Properties predicted by machine learning for materials that may not exist.

ML-r2SCAN meta-GGA gives Ca2SrMoO6 [Fm-3m] an estimated bandgap of 2.24 eV. ML-r2SCAN meta-GGA predicts that one iron and one aluminum atom with their lattice sites swapped in AlFe2 [Fd-3m] (charge: 0) has an antisite pair formation energy (nearby sites) of 1.10 eV. ML-r2SCAN meta-GGA predicts that SiO2/HfO2 (amorphous, oxide dipole layer with Sm/Ga = 75/25) (remark: a learned potential made the glass; this method failed a lab check; the HfO2 is largely crystalline) has a shift in threshold voltage of -0.390 V. an ML model of the study of adsorption in HSE06 (starting from r²SCAN's structures) gives the (041) facet of HfGeO4 (hafnium germanate) [Cmmm] an adsorption energy E_ads of CH3 calculated with the HSE06 hybrid functional of 0.94 eV. ML-r2SCAN meta-GGA gives Sc4Sn3SbRu8 [P212121] a bulk modulus B of 186 GPa. ML-r2SCAN meta-GGA predicts that the (011) facet of ScAlV4C2 [P2/c] has a WF of 3.69 eV. ML-HSE06 with spin–orbit coupling predicts that the Si1−xGex (x = 0.875)/Si1−xGex (x = 0.125) interface, coherently strained to (001)-oriented Si (remark: this method failed a lab check) has a band offset VBM(Si0.125Ge0.875) − VBM(Si0.875Ge0.125) of 0.79 eV. ML-r²SCAN with HSE06 band edges gives interstitial lutetium (Lu_i) in LuF3 (lutetium fluoride) [Pm-3m] (in the growth regime where the defect forms most readily) (remark: further charges may be stable) an E_form (EF at midgap) of -1.36 eV. ML-r²SCAN with HSE06's shift predicts that amorphous (Ga2O3)0.57(Y2O3)0.43 (remark: a learned potential made the glass; this method failed a lab check) has an estimated Tauc gap of 4.28 eV. ML-r²SCAN+rVV10 predicts that V(100) [Im-3m] on a Ba2PbO4(001) [I4/mmm] substrate (remark: this method failed a lab check) has a work per unit area to separate the interface into two free surfaces of 3.45 J/m². ML-r2SCAN meta-GGA gives HfO(SeO3) [Pnma] a bulk modulus B of 70 GPa. ML-r²SCAN with HSE06 band edges gives Zr3Si2 on GaN(0001) (remark: this method failed a lab check) an electron Schottky barrier of 0.45 eV. ML-r²SCAN+rVV10 gives Hf(0001) in contact with α-cristobalite-type SiO2(111) (remark: this method failed a lab check) a reversible work per unit area to separate the interface into two free surfaces of 1.91 J/m². ML-HSE06 on a learned potential's paths gives O migration by the vacancy mechanism in GdSiO3 [P21/c] (charge: -2, path: the easiest) an activation barrier for hopping of 0.83 eV. ML-r²SCAN+rVV10 predicts that monolayer InSe on HfN(100) has an unrelaxed interfacial cleavage energy of 2.21 J/m². ML-r2SCAN meta-GGA gives one germanium and one arsenic atom with their lattice sites swapped in Na2Li4Ge9Te15As4 [P4/n] (charge: 0) an antisite pair formation energy (nearby sites) of 0.82 eV.